Machine-learning estimates, not calculations

With ML-predicted r2SCAN+rVV10, we obtain for AlN(0001)A on top of RuAs$_2$(010) a work of separation of 2.25 J/m².